To the reader: each result here is what a machine-learned model estimates the named functional would give, not a calculation or measurement. Some random noise has been added.

In ML-estimated HSE06, the total binding energy associated with the Be3SnV cluster in Si (remark: all defects neutral) is about 5.3 eV.
With ML-estimated HSE06, the binding energy of the complex (neutral defects, positive means attraction) for the Ag–O complex (Ag_i–O_i) in cubic ZnTe (#216) is about 1.4 eV.
For a system consisting of a complex of one vacancy and two B and one N on adjoining lattice sites in diamond-cubic Ge, the ML-estimated HSE06 cluster binding energy (isolated neutral vacancy and dopants minus the neutral cluster) is about 1.84 eV.
[ML-estimated r2SCAN] The segregation energy (negative when the best interface site is more stable than a site inside the semiconductor) for the ZrAg (relaxed from COD 1509569)/Si(100) interface with substitutional N on the Si site (remark: an idealized interface) is -4.0 eV.
Going by ML-estimated r2SCAN, the segregation energy (negative when the best interface site is more stable than a site inside the semiconductor) for an extra H atom between lattice sites at the junction of TaRh₃ (relaxed from COD 1537859) and Si(110) (remark: an idealized interface) should be -1.2 eV.
Within ML-estimated r2SCAN, the interface segregation energy (referenced to the dopant inside the semiconductor, negative if the best interface site attracts it) for the LaGe/SiGe(110) interface with an interstitial O atom (remark: an idealized interface) comes to about -3.7 eV.
For a vacancy of Sc next to Ga on Sc's site in cubic Sc2O3 (Ia-3), the binding energy (energy released on pairing) for neutral pair from neutral constituents at the ML-estimated HSE06 level of theory is about 0.07 eV.
With ML-estimated r2SCAN, the bulk-to-interface transfer energy (dopant energy at the best interface site minus that in the semiconductor) for Zn at a site normally held by Si at an interface site in the Ca/Si(111) stack (remark: an idealized interface) is about -1.04 eV.
In ML-estimated HSE06, the binding energy (positive if they attract) (between neutral defects) associated with the Mn_i-Be_Si complex in zinc-blende Si0.5Ge0.5 (ordered alloy phase) is 2.00 eV.
Density functional theory with ML-estimated r2SCAN puts the segregation energy (best interface site versus semiconductor bulk, negative values favour pile-up) for one Li atom in an interstitial position at the interface between a-SrO and SiGe(100) (remark: an idealized interface; a learned potential made the glass) at about -1.5 eV.
At the ML-estimated r2SCAN level, the relaxed work of separation (impurity left on the energetically preferred surface) for the Ag(111)/ZrO2-terminated cubic perovskite-type BaZrO₃(001) interface with 1/4 ML of N (remark: not checked against measurements) is about 0.01 J/m^2.
Within the ML-estimated HSE06 approximation, the Eb for neutral defects (positive = bound) for Ba on Si's site next to Zr on Si's site in diamond cubic Si (Fd-3m) takes the value 2.4 eV.
The short answer is that the ML-estimated r2SCAN work of adhesion (energy per area to part the interface into relaxed surfaces, leaving the impurity where the energy is lower) for anti-rutile-type Ti₂N(111) covered first with an amount of O equivalent to 1.25 ML and then with Pb(001) (remark: not checked against measurements) is 0.2 J/m^2.
